Wherever a method is named below, the value is a machine-learned estimate of what it would give, not a calculation or measurement. Some random noise has been added.

Estimated E_bind (positive = bound) for neutral defects for the Cᵢ–Cu(Sn) complex in tetragonal SnO (estimated HSE06): 2.1 eV.
The entry for the nearest-neighbour pair of substitutional antimony on the Mo site and substitutional arsenic on the Se site in ML MoSe₂ (remark: all defects neutral) records the estimated HSE06 binding energy as 0.9 eV.
The table lists the estimated HSE06 binding energy of the complex (neutral defects, energy cost of separating the pair) for the complex formed by a P-on-Ga substitution and a Li-on-Ga substitution (P$_{Ga}$–Li$_{Ga}$) in beta-gallium(III) oxide as 5.57 eV.
For a defect pair of a calcium vacancy and a vanadium atom occupying a calcium lattice site in calcium fluoride (Fm-3m), the estimated HSE06 E_b (neutral pair from neutral constituents, > 0 is attractive) is about 6.68 eV.
The estimated HSE06 value of the binding energy of the complex for neutral pair from neutral constituents (positive means attraction) for the C_O–S_O complex in α-tin monoxide is 0.4 eV.
Estimated HSE06 | a vacancy of N next to Ru on Ga's site in wurtzite GaN (P63mc) | pairing energy (neutral defects, > 0 is attractive) | 1.3 eV
If estimated HSE06 is used for a defect pair of an interstitial vanadium atom and an interstitial Ta atom in 2H-tungsten disulphide (P63/mmc), the resulting pair binding energy (positive means attraction) for neutral pair from neutral constituents is 1.15 eV.
The predicted pair dissociation energy (energy needed to split the neutral pair into isolated neutral defects) for one sodium atom adsorbed on the sheet immediately neighbouring tin on the Te sublattice in ML MoTe₂, using estimated HSE06, is 1.8 eV.
The predicted binding energy (positive if they attract) (between neutral defects) for P-site O paired with Cr in an interstitial position (O(P)–Cr(i)) in GaP, using estimated HSE06, is 0.7 eV.
The E_bind (isolated defects minus complex) for neutral pair from neutral constituents that estimated HSE06 assigns to a Ge atom occupying a W lattice site next to a Se vacancy in 2H-WSe2 (P63/mmc) is 0.9 eV.
This section concerns S in an interstitial position complexed with F in an interstitial position in beta-Ga2O3, whose binding energy of the complex (energy cost of separating the pair) for neutral pair from neutral constituents in estimated HSE06 is about 1.89 eV.
The estimated HSE06 result for the association energy (neutral defects, > 0 is attractive) of a Ba substitutional on Al complexed with the Co interstitial in rhombohedral AlLaO3 is 3.82 eV.
The value we adopt for the estimated HSE06 binding energy of the complex (positive means attraction) for neutral defects of interstitial W next to Fe replacing Zn in zinc blende ZnTe is 2.2 eV.
Result for Ge on Si's site next to interstitial Nb in HfSiO4 (I41/amd), estimated HSE06 level, pairing energy (isolated defects minus complex) for neutral defects: about 0.79 eV.
